Surrogate-model predictions

According to ML-predicted HSE06, a nearest-neighbor pair of tin replacing an aluminum atom and substitutional lanthanum on the aluminum sublattice in theta-Al2O3 (remark: shallow levels aren't counted) has a ε(+1/-1) measured down from the conduction band edge of 1.54 eV.
At the ML-HSE06 level, In on Hf's site next to Nb on Hf's site in monoclinic HfO2 (remark: shallow levels aren't counted) shows a position of the 0/-1 level above the VBM of 4.02 eV.
At the ML-HSE06 level, S replacing a C atom paired with S substituting for C in 4H-SiC shows a binding energy of the +2 complex of 0.28 eV.
At the ML-estimated HSE06 level, an extra K atom between lattice sites adjacent to a single F interstitial in beta-Ga2O3 (C2/m) shows a binding energy at E_F = mid-gap of 0.86 eV.